Estimated by a model fitted to DFT

CdSe(111)A (F4̄3m)/TlSbTe₂(0001) (R3̄m) interface; estimated r2SCAN+rVV10; work per unit area to separate the interface into two free surfaces: 0.35 J/m^2
Ti₅Al₂C₃(0001) (R3̄m)/Nb₃Sn(100) (Pm3̄n) interface; estimated r2SCAN+rVV10; work per unit area to separate the interface into two free surfaces: 3.85 J/m^2